Estimated by a model fitted to DFT

Pb (001) on a TiSi2 (010) (C49 type) substrate was studied in ML-r²SCAN+rVV10 (remark: this method has passed no lab check, and failed one on pairs that react), where its interfacial cleavage energy equals 1.3 J m⁻².